ML-r²SCAN gives BaSr₂CaZn₃Au₁₂ in C2 an absorption cross section per unit volume of a small sphere in water from 400 to 700 nm of 26.5 μm²/μm³.